Machine-learning estimates, not calculations

estimated r²SCAN run on tetragonal ZrO2, iodine–vacancy pair moving on the oxygen sublattice, q = +3 finished: migration barrier = 2.07 eV
surrogate r²SCAN run on GaN [P63mc], As migration by the interstitial mechanism, wurtzite, charge +1 finished: migration barrier = 0.96 eV
ML-predicted r²SCAN run on β-Si3N4, interstitial bismuth diffusion, q = +3 finished: migration barrier = 0.41 eV
surrogate HSE06 run on ZnTe [F-43m], He migration by the interstitial mechanism, zinc-blende, charge 0 finished: migration barrier = 0.64 eV
estimated r²SCAN run on diamond-cubic C, titanium–vacancy pair moving on the carbon sublattice, q = -2 finished: migration barrier = 7.53 eV
ML-predicted r²SCAN run on monoclinic HfO2, beryllium–vacancy pair moving on the hafnium sublattice, q = -6 finished: migration barrier = 1.67 eV
ML-r²SCAN run on TaN [P-6m2], Ni migration by the vacancy mechanism, WC-type, on N's site, paired with a vacancy of N finished: migration barrier = 4.82 eV
ML-estimated HSE06 run on rhombohedral YOF, interstitial platinum diffusion, q = 0 finished: migration barrier = 1.34 eV
ML-predicted HSE06 run on InP, interstitial nickel diffusion, q = 0 finished: migration barrier = 0.69 eV
surrogate r²SCAN run on 3C-SiC, interstitial tin diffusion, q = 0 finished: migration barrier = 2.08 eV
ML-estimated r²SCAN run on ZrN [Fm-3m], La migration by the vacancy mechanism, rock-salt, on N's site, paired with a vacancy of N finished: migration barrier = 3.97 eV
ML-r²SCAN run on fluorite-type CoSi2, aluminum–vacancy pair moving on the silicon sublattice finished: migration barrier = 1.95 eV
ML-predicted r²SCAN run on bulk 2H-MoS2, interstitial vanadium diffusion, q = +1 finished: migration barrier = 1.16 eV
estimated r²SCAN run on α-quartz SiO2, tellurium–vacancy pair moving on the oxygen sublattice, q = +2 finished: migration barrier = 4.16 eV
estimated HSE06 run on orthorhombic Si2N2O, interstitial aluminum diffusion, q = 0 finished: migration barrier = 0.7 eV
ML-predicted HSE06 run on tetragonal SnO, interstitial silicon diffusion, q = 0 finished: migration barrier = 0.9 eV